Rough figures, taken from calculations and perturbed at random

approximate HSE06 run on wurtzite BeO (P63mc), B on Be's site next to a vacancy of O (remark: B_Be–v_O can rearrange into a lower defect) finished: ε(−/+) − Ev = 6.68 eV
approximate HSE06 run on HfZrO4 (Pc), La on Hf's site next to Ta on Hf's site, an ordered alloy finished: ε(0/+) − Ev = 0.3 eV
approximate HSE06 run on 2H-WSe₂ (P6₃/mmc, hexagonal), V_Se-V_Se complex finished: acceptor ionization energy (−/0) = 0.93 eV
approximate HSE06 run on cubic diamond (C), Hᵢ-Si_C complex (remark: Si_C–H_i(0) is lower with its parts further apart) finished: acceptor ionization energy (−/0) = 3.19 eV